ML-r2SCAN+rVV10 on a learned potential's paths gives Mn vacancy migration in Mn2Pd5Au5 (space group C2/m) (path: the easiest) an Em of 1.31 eV. ML-r2SCAN+rVV10 predicts that LiIn4PS8 (space group R3m) (remark: without LO-TO splitting) has a highest Γ-point phonon frequency of 421 1/cm. ML-r²SCAN predicts that K2Hf2O5 (space group C2/m) has a mh* of 3.4 m₀. ML-r2SCAN+rVV10 with HSE06 band edges predicts that the P42/nmc HgI2(001)/Pnnm FeAs2(010) interface has a valence band lineup (film measured from the substrate) of -0.52 eV. ML-PBEsol predicts that the (0 1 1) face of Ca3In6Pd2Au (space group Cmcm) has a surface energy σ of 0.86 J/m2. ML-r2SCAN+D3 predicts that a-Ge30S6Te64 (remark: a learned potential made the glass) has an energy of formation per atom of 0.04 eV per atom. ML-r2SCAN+rVV10 gives amorphous 58.7Al2O3-41.3ZrO2 (mol%) (remark: a learned potential made the glass) a mass per unit volume of 3.90 g/cm^3. ML-r²SCAN gives a-HfSiO4 with a BaTi metal gate, interfacial oxygen 2 nm⁻² (remark: a learned potential made the glass) an unrelaxed work of adhesion of 2.49 J/m2. ML-r2SCAN+rVV10 with HSE06 band edges predicts that P42/mmc PtS(101) on R-3m RbSmO2(10-11) (remark: 4f levels left out) has a valence band lineup (film measured from the substrate) of 1.54 eV. ML-HSE06 + SOC gives In0.125Ga0.875As/In0.1875Al0.8125As on In0.625Al0.375As(001) (remark: this method failed a lab check) a conduction band lineup (second layer measured from the first layer) of 0.68 eV. ML-r²SCAN gives YSc2Ir2 (space group I4/mmm) a bulk modulus B of 117 GPa. ML-r2SCAN+U gives Ag2MgMn2O6 (space group R-3) (remark: without LO-TO splitting) a highest Γ-point phonon frequency of 651 1/cm. ML-r2SCAN+rVV10 predicts that the (100) surface of SnH6Se2Cl6 (space group P213) has a surface energy σ of 0.15 J/m2. ML-PBEsol + SOC predicts that SeI3 (space group P63/mcm) has an intrinsic resistivity at 300 K of 51 micro-ohm cm. ML-r2SCAN+rVV10 predicts that the FeB-structured TiSi(001)–Co(0001) interface (remark: this method failed a lab check) has a separation work of 3.67 J/m2. ML-r2SCAN+rVV10 with HSE06 band edges predicts that the Fm-3m Li2Te(110)/F-43m LiZnP(110) interface has a valence band lineup (film measured from the substrate) of -0.90 eV. ML-r2SCAN+rVV10 gives monolayer Sb2Te3 on HfTe2 a rigid work of separation of 0.25 J/m2. ML-r2SCAN+D3 predicts that a-Ge49Si17Se34 (remark: a learned potential made the glass) has an estimated band gap excluding tail states of 1.37 eV. ML-r2SCAN+rVV10 with HSE06 band edges gives Im-3m Na(111)/P-3m1 BaMg2P2(0001) (remark: this method failed a lab check) a Schottky barrier Φn of 0.17 eV. ML-r²SCAN gives the (110) surface of Rh3Pb7 (space group Im-3m) a work function of 3.95 eV. ML-r²SCAN predicts that the (1 0 0) face of MgSbF5 (space group C2/c) has a surface energy σ of 0.29 J/m2. ML-PBEsol predicts that Zr5FePb3 (space group P63/mcm) has an intrinsic resistivity at 300 K of 99 micro-ohm cm. an ML model of a learned potential predicts that amorphous Ti78Si18Ta4 oxide has a density (d) of 4.02 g/cm^3. ML-r2SCAN+rVV10 predicts that a-Ge11S89 (remark: a learned potential made the glass) has a ΔE_form of -0.03 eV per atom. ML-r²SCAN predicts that LaHf2Ni (space group Pbam) has an intraband plasma frequency of 2.54 eV. ML-HSE06 predicts that Sc2CdB3 (space group P-3m1) has an estimated bandgap energy of 0.00 eV. ML-r2SCAN with hybrid band edges predicts that a-Ge0.9Ti0.1O2 on GaN (remark: a learned potential made the glass; this method failed a lab check) has an electron injection barrier of 1.12 eV. ML-r2SCAN+rVV10 predicts that KCaPO4·8H2O (space group Amm2) has a G of 16.1 GPa. ML-r2SCAN+rVV10 with HSE06 band edges gives the R-3m CaCN2(11-20)/P21/c Ba2ZrO4(001) interface a valence band lineup (film measured from the substrate) of 1.03 eV. ML-r²SCAN gives a neutral S vacancy in Sc31GaSe32S16 (space group C2/m) (S-rich) an E_form of 3.75 eV. ML-r²SCAN gives one chlorine and one sulfur atom with their lattice sites swapped in ErSCl (space group P-3m1) (charge: 0) a defect formation energy E_form of a closely spaced antisite pair of 0.89 eV. ML-r2SCAN+rVV10 with HSE06 band edges gives I-4 Zr3Te(100)/P-4m2 CdZnTe2(100) [zincblende (110)] (remark: this method failed a lab check) a Schottky barrier Φn of 0.48 eV.